Estimates, from a fitted model

# ML-estimated modulus of rigidity [GPa]; ML-estimated Debye temperature [K]; ML-estimated highest Γ-point phonon frequency [cm-1]; ML-estimated T_m [K]; ML-estimated atomic volume [Å^3]
SmAlSi2O7 | 69 579 1104 1800 11.7
Nb5SiB2 | 152 559 592 2800 14.1
Y2Pb2O7 | 75 407 680 1800 13.6
magnesium bismuth oxide (MgBi2O4) | 33.4 273 638 1300 15.3
cobalt hydride (CoH2) | 67 607 1327 870 5.8
Tm3MgGeP5 | 47.0 339 372 1800 21
CaMoF6 [R-3] | 12.8 251 636 930 16.8
cesium calcium arsenide (Cs2Ca5As4) | 13.7 202 237 1500 34
intermetallic Zn3Pb4 | 10.6 121 142 490 25
B2Co | 136 801 888 1700 7.5
Te2H6O7 | 14.9 288 2461 600 10.9
Ba4B2O7 | 20.2 246 1223 1600 16.3
monoclinic dysprosium oxide (Dy2O5) [P21/c] | 63 400 914 1900 12.4
Al2Fe3Ge3O12 | 84 606 871 1700 10.0
barium tantalum rhodium oxide (Ba4TaRhO8) | 53 336 696 2000 15.9
CsLiSe | 12.5 189 329 1100 29
strontium titanium gallium oxide (Sr4TiGa6O15) | 38.9 398 854 1800 14.8
Zr2Ca4Ti3O14 | 91 608 799 2200 11.9
intermetallic Cd2Pt | 28.6 200 159 1100 21
bismuth arsenide (BiAs) | 21.1 173 152 720 28
rubidium zinc telluride (Rb2ZnTe2) | 8.2 142 179 1000 39
silver gold iodide (AgAu2I7) | 7.4 111 182 570 36
intermetallic CeLu5 | 23.8 163 142 1600 30
Ti2CSe | 108 621 593 2500 13.4
calcium copper lanthanum oxide (Ca2Cu3LaO7) | 67 457 609 1600 12.2
lithium lead fluoride (LiPbF3) | 30.6 293 421 920 12.4
intermetallic Ni6Ru | 87 441 286 1600 11.4
BaIr6 | 109 281 221 2200 17.5
Nd2BaIn2O7 [I4/mmm] | 65 404 660 2100 14.8
hafnium gold carbide (Hf3AuC2) | 104 353 612 2600 15.0
sodium iron cobalt arsenide (NaFe0.96Co0.04As) | 27.9 280 286 1200 18.4
cubic NaCl0.2F0.8 [Fm-3m] | 24.2 425 278 1200 14.9